Estimates for ideal, clean interfaces

## NaCl-type ThSe(100)/orthorhombic TiGe2(001)
ML-r²SCAN+rVV10 results
ideal work of separation (W_sep): 1.93 J/m2

## cubic MgAg(111)/tetragonal Na2HgO2(001)
ML-r²SCAN+rVV10 results
remark: this method failed a lab check: work of separation
ideal work of separation (W_sep): 0.97 J/m2

## cubic LaPb3(111)/hexagonal PbI2(0001)
ML-r²SCAN+rVV10 results
remark: this method failed a lab check: work of separation
ideal work of separation (W_sep): 0.27 J/m2

## R3c BiAlO3(11-20) on R-3c NdAlO3(10-14)
ML-r²SCAN+rVV10 results
ideal work of separation (W_sep): 3.38 J/m2

## cubic Ca(111)/cubic LaB6(111)
ML-r²SCAN+rVV10 results
ideal work of separation (W_sep): 1.61 J/m2

## R-3m PtTe(0001) on Pm-3m PdCu3(111)
ML-r²SCAN+rVV10 results
ideal work of separation (W_sep): 1.64 J/m2

## tetragonal Ba3In2O6(001)/rhombohedral SrNiF6(11-20)
ML-r²SCAN+rVV10 results
ideal work of separation (W_sep): 0.95 J/m2

## CoAl(110) on Bi2O3(−101) (bismite structure)
ML-r²SCAN+rVV10 results
remark: this method failed a lab check: a work of adhesion's change between two substrates
separation work: 1.46 J/m2

## orthorhombic SrCaGe(100)/orthorhombic Sr2Sn(001)
ML-r²SCAN+rVV10 results
ideal work of separation (W_sep): 0.85 J/m2

## tetragonal Na2HgO2(001)/tetragonal MgF2(101)
ML-r²SCAN+rVV10 results
ideal work of separation (W_sep): 0.28 J/m2

## P63/mmc Lu(10-10) on I-42m Ag2BaGeS4(100)
ML-r²SCAN+rVV10 results
remark: this method failed a lab check: work of separation
ideal work of separation (W_sep): 2.73 J/m2

## rhombohedral RbNdO2(0001)/cubic ZnS(111)B
ML-r²SCAN+rVV10 results
ideal work of separation (W_sep): 0.66 J/m2

## orthorhombic SrCaGe(100)/orthorhombic Si2N2O(010)
ML-r²SCAN+rVV10 results
ideal work of separation (W_sep): 2.49 J/m2

## α-Li3N(11-20)/rhombohedral CuRhO2(10-11)
ML-r²SCAN+rVV10 results
ideal work of separation (W_sep): 2.54 J/m2

## Mo(110) on TeO2(101)
ML-r²SCAN+rVV10 results
remark: this method failed a lab check: a work of adhesion's change between two substrates
separation work: 2.96 J/m2

## Fm-3m Au(100) on Fm-3m PrH2(111)
ML-r²SCAN+rVV10 results
ideal work of separation (W_sep): 2.14 J/m2

## P63/mmc BaNiO3(10-10) on R-3m KErS2(10-14)
ML-r²SCAN+rVV10 results
ideal work of separation (W_sep): 0.59 J/m2

## orthorhombic YSi(010)/cubic YPd3(110)
ML-r²SCAN+rVV10 results
ideal work of separation (W_sep): 3.57 J/m2

## orthorhombic Cu2SnTe3(010)/tetragonal BaZrN2(001)
ML-r²SCAN+rVV10 results
remark: this method failed a lab check: work of separation
ideal work of separation (W_sep): 0.76 J/m2

## Pnma Ca2GeO4(010) on I-42d CuAlS2(110)
ML-r²SCAN+rVV10 results
ideal work of separation (W_sep): 1.18 J/m2

## Fm-3m YB12(100) on Im-3m K(100)
ML-r²SCAN+rVV10 results
ideal work of separation (W_sep): 1.28 J/m2

## La(111) on NbC(110)
ML-r²SCAN+rVV10 results
remark: this method has passed no lab check, and failed one on pairs that react
separation work: 3.84 J/m2

## tetragonal AlGaAs2(001) [zincblende (100)]/cubic AlP(100)
ML-r²SCAN+rVV10 results
ideal work of separation (W_sep): 1.73 J/m2

## orthorhombic PdSi(101)/orthorhombic BaH2(100)
ML-r²SCAN+rVV10 results
remark: this method failed a lab check: work of separation
ideal work of separation (W_sep): 1.45 J/m2